tetragonal Ba₄Hf₃O₁₀ (space group No. 139), (001) slab, from the bulk band edges
functional: ML-r²SCAN
ionization potential: 4.00 eV

cubic NaCaP (space group No. 216), (110) slab, from the bulk band edges
functional: ML-HSE
ionization potential: 4.30 eV

K3BS3 (space group C2/c), (10-1) surface, from the bulk band edges
functional: ML-r²SCAN
ionization potential: 3.90 eV

SrGa4Se7 (space group Pc), (110) surface, from the bulk band edges
functional: ML-HSE
ionization potential: 6.29 eV

In2SiGeO2 (space group C2/m), (110) surface, from the bulk band edges
functional: ML-r²SCAN
ionization potential: 4.46 eV

orthorhombic RbMgAuS₂ (space group No. 67), (110) slab, from the bulk band edges
functional: ML-HSE
ionization potential: 4.56 eV

orthorhombic Be₃Zn₂Cd₁₅S₂₀ (space group No. 31), (122) slab, from the bulk band edges
functional: ML-r²SCAN
ionization potential: 6.29 eV

trigonal RaSnTeO₆ (space group No. 149), (112̄1) slab, from the bulk band edges
functional: ML-r²SCAN+U
ionization potential: 7.37 eV

βI-Li₂CoSiO₄, (100) slab, from the bulk band edges
functional: ML-r²SCAN+U
ionization potential: 5.62 eV

BeSi2Sb2 (space group C2), (31-1) surface, from the bulk band edges
functional: ML-HSE
ionization potential: 4.94 eV

monoclinic Sr₂LaPaO₆ (space group No. 14), (001) slab, from the bulk band edges
functional: ML-HSE
ionization potential: 4.91 eV

monoclinic Sn₂SeS₃ (space group No. 12), (100) slab, from the bulk band edges
functional: ML-r²SCAN+rVV10
ionization potential: 6.67 eV